Predictions of a model fitted to DFT for known or invented materials (not first-principles results).

Au (111)/SrO (110) by ML-r2SCAN+rVV10 (remark: this method failed a lab check) -> reversible work per unit area to separate the interface into two free surfaces 1.19 J/m2
Fe (110)/Al-terminated Nb<sub>2</sub>AlC (0001) by ML-r2SCAN+rVV10 (remark: this method failed a lab check) -> reversible work per unit area to separate the interface into two free surfaces 4.08 J/m2
Re (0001)/rutile-structured SiO<sub>2</sub> (100) by ML-r2SCAN+rVV10 (remark: this method failed a lab check) -> reversible work per unit area to separate the interface into two free surfaces 0.57 J/m2
Ir (001)/HfSiO<sub>4</sub> (100) by ML-r2SCAN+rVV10 (remark: this method failed a lab check) -> reversible work per unit area to separate the interface into two free surfaces 1.31 J/m2
Pt (001)/Zr-terminated ZrB<sub>2</sub> (0001) by ML-r2SCAN+rVV10 (remark: this method failed a lab check) -> reversible work per unit area to separate the interface into two free surfaces 6.20 J/m2
Pd(111) on LaPO4(001) (monazite structure) by ML-r2SCAN+rVV10 (remark: this method failed a lab check) -> reversible work per unit area to separate the interface into two free surfaces 0.86 J/m2
Sn (100)/MgCO<sub>3</sub> (10−14) by ML-r2SCAN+rVV10 (remark: this method failed a lab check) -> reversible work per unit area to separate the interface into two free surfaces 0.33 J/m2
Ti(0001) on ZrO2(101) (tetragonal zirconia structure) by ML-r2SCAN+rVV10 (remark: this method failed a lab check) -> reversible work per unit area to separate the interface into two free surfaces 2.87 J/m2
Co (0001)/LiTaO<sub>3</sub> (10−10) by ML-r2SCAN+rVV10 (remark: this method failed a lab check) -> reversible work per unit area to separate the interface into two free surfaces 1.23 J/m2
Be (0001)/Ta<sub>2</sub>O<sub>5</sub> (110) by ML-r2SCAN+rVV10 (remark: this method failed a lab check) -> reversible work per unit area to separate the interface into two free surfaces 0.97 J/m2
Pt<sub>3</sub>Sn (111)/KBr (001) by ML-r2SCAN+rVV10 (remark: this method failed a lab check) -> reversible work per unit area to separate the interface into two free surfaces 0.45 J/m2
Ti(0001) on Al-ended Nb2AlC(0001) (211 MAX structure) by ML-r2SCAN+rVV10 (remark: this method failed a lab check) -> reversible work per unit area to separate the interface into two free surfaces 4.11 J/m2